# Machine-learning estimates for possibly hypothetical materials (not first-principles results)

ML-r2SCAN meta-GGA run on BaSi(PO4)2 (space group C2/m) finished: electronic permittivity by r2SCAN = 2.74
ML-r2SCAN+rVV10 with HSE06 band edges run on cubic RbBr(110) on orthorhombic CsPbBr3(010) finished: valence offset (film less substrate) = -1.63 eV